Throughout this document, values are a machine-learned model's estimates of what the named functional would produce, not calculations or measurements. Some random noise has been added.

Going by ML-r2SCAN, the segregation energy (energy change on moving the dopant from inside the semiconductor to its most stable interface site) for In on the Si sublattice sitting between the BaGe film and the Si(001) surface (remark: an idealized interface) should be -1.8 eV.
The entry for an interface between Ta2Co (relaxed from COD 1524529) and Si(111) containing an extra Au atom between lattice sites (remark: an idealized interface) records the ML-r2SCAN interfacial segregation energy as -2.9 eV.
According to ML-r2SCAN, the bulk-to-interface segregation energy for a substitutional In atom where Nb3Ir meets Si(111) (remark: an idealized interface) equals -1.4 eV.
The predicted interface segregation energy (lowest-energy interface site minus semiconductor bulk site) for one Bi atom in place of a host Si atom at the interface of Si(110) with an overlayer of Sr (fcc) (remark: an idealized interface), using ML-r2SCAN, is -2.7 eV.
For reference, the ML-r2SCAN segregation energy (negative when the best interface site is more stable than a site inside the semiconductor) for an extra C atom between lattice sites where GdSi2 meets Si(110) (remark: an idealized interface) is -2.5 eV.
Result for an extra Mo atom between lattice sites at the junction of ScCu and Si(001) (remark: an idealized interface), ML-r2SCAN level, bulk-to-interface transfer energy (dopant energy at the best interface site minus that in the semiconductor): -2.8 eV.
ML-r2SCAN puts the segregation energy (minimum dopant energy over interface sites minus its energy within the semiconductor) for the W/Si(110) heterointerface hosting the Ru interstitial (remark: an idealized interface) at -1.76 eV.
Checked the ML-r2SCAN interfacial dopant segregation energy for an interface between Rh2Sn and Si(111) containing the Al interstitial (remark: an idealized interface) and got -2.54 eV.
According to ML-r2SCAN, the segregation energy (minimum dopant energy over interface sites minus its energy within the semiconductor) for substitutional P on the Si site sitting between the Ni3Sn4 (relaxed from COD 2106093) film and the Si(111) surface (remark: an idealized interface) equals about -1.1 eV.
Our ML-r2SCAN estimate of the best-site segregation energy for an interface between amorphous CaO and Si(001) containing a single Al interstitial (remark: an idealized interface; a learned potential made the glass) is -1.0 eV.
With ML-r2SCAN, the segregation energy (best interface site versus semiconductor bulk, negative values favour pile-up) for Tl on SiGe(110) with Ru at an interstitial site at the interface (remark: an idealized interface) is -1.1 eV.
As for an interstitial Hf atom at the interface of Zr2Rh (relaxed from COD 1524522) on Ge(111) (remark: an idealized interface), the best-site segregation energy with ML-r2SCAN comes out at about -4.0 eV.
The entry for the ScZn/Si(001) interface with a single Ru interstitial (remark: an idealized interface) records the ML-r2SCAN segregation energy per atom (most stable interface position minus a position inside the semiconductor) as -2.4 eV.
Evaluating the segregation energy per atom (most stable interface position minus a position inside the semiconductor) for an interstitial Sc atom at the SiGe(001) face beneath a layer of Er5Si3 (remark: an idealized interface) with ML-r2SCAN gives -3.0 eV.
ML-r2SCAN | the N interstitial sitting between the Y2Au film and the Si(001) surface (remark: an idealized interface) | interfacial dopant segregation energy | -2.70 eV
